These calculated values have been blurred a little, so none is exact

approximate r²SCAN predicts that vacancy-mediated Mg diffusion on the Ir sublattice in Ir has a three-dimensional migration energy of 2.85 eV. approximate HSE gives interstitial Be (Beᵢ) diffusion in ZnSe (doubly positive) a three-dimensional migration energy of 0.75 eV. approximate HSE gives the Hᵢ-Au_Si associate in Si an E_bind (energy cost of separating the pair) for (Au_Si-Hᵢ)²⁻ formed from Au_Si⁻ + Hᵢ⁻ of 1.67 eV. approximate HSE predicts that the Hᵢ-Ca_Al associate in alpha-Al₂O₃ (R3̄c, rhombohedral) has a (+/0) defect level above the top of the valence band of 0.51 eV. approximate r²SCAN gives As migration by the interstitial mechanism in CaF2 (Fm-3m) (fluorite-type, charge +3) (remark: 3 of the search's elastic bands or relaxations gave no result, which could hide a lower path; r2SCAN's barrier changed by -0.37 eV from the smaller supercell to the larger, so it may not be converged in the cell's size; The lowest form's or the saddle's largest moves, in the smaller cell and then in HSE06, add up to over 0.8 Å, so HSE06's value is less sure) a three-dimensional migration energy of 2.53 eV. approximate HSE gives the V_Ga-C_N associate in GaN (remark: C_N–v_Ga(0) can rearrange into a lower defect; C_N–v_Ga can rearrange into a lower defect) a (0/3-) defect level below the bottom of the conduction band of 1.12 eV. approximate HSE predicts that the Hᵢ-F_O associate in monoclinic ZrO₂ has an E_bind (energy cost of separating the pair) for neutral defects of 1.98 eV. approximate HSE predicts that the N_O-Ge_La associate in hexagonal La₂O₃ has a (3+/2+) defect level above the top of the valence band of 1.83 eV. approximate r²SCAN predicts that H migration by the interstitial mechanism in AlAs (F-43m) (zinc-blende, charge +1) has a three-dimensional migration energy of 0.55 eV. approximate HSE predicts that the Nb_Sn-N_O associate in rutile SnO₂ (P4₂/mnm, tetragonal) (remark: N_O–Nb_Sn(+6) may not be converged; the host may rearrange around N_O–Nb_Sn(+6); N_O(+5) can rearrange into a lower defect; N_O(+5) may not be converged; the host may rearrange around N_O(+5)) has an E_bind (energy cost of separating the pair) for (N_O-Nb_Sn)⁶⁺ formed from N_O⁵⁺ + Nb_Sn⁺ of 0.26 eV. approximate HSE predicts that the Si_Ge-N_Ge associate in Ge has an E_bind (energy cost of separating the pair) for EF at midgap of 0.64 eV. approximate HSE gives the Y_Hf-La_Zr associate in ordered Hf₀.₅Zr₀.₅O₂ (Pc, monoclinic) (an ordered alloy) (remark: the host may rearrange around La_Zr–Y_Hf(+1); the host may rearrange around La_Zr(+1)) an E_bind (energy cost of separating the pair) for (La_Zr-Y_Hf)⁺ formed from La_Zr⁺ + Y_Hf⁰ of 0.73 eV. approximate HSE gives the Oᵢ-Hf_In associate in InGaZnO₄ (P2/m, monoclinic) (an ordered alloy) an E_bind (energy cost of separating the pair) for (Hf_In-Oᵢ)⁻ formed from Hf_In⁺ + Oᵢ²⁻ of 0.85 eV. approximate r²SCAN predicts that interstitial Br (Brᵢ) diffusion in α-quartz SiO₂ (singly positive) has a migration barrier along [0 0 1] of 0.57 eV. approximate HSE predicts that the Sc_Ti-Na_Sr associate in tetragonal SrTiO₃ (I4/mcm, tetragonal) (remark: sensitive to the host's soft mode; the perfect host can distort, which the reference lacks) has an E_bind (energy cost of separating the pair) for EF at the CBM of 0.04 eV. approximate HSE gives the P_Si-Cl_C associate in 4H-SiC an E_bind (energy cost of separating the pair) for (Cl_C-P_Si)²⁺ formed from Cl_C⁺ + P_Si⁺ of 0.63 eV.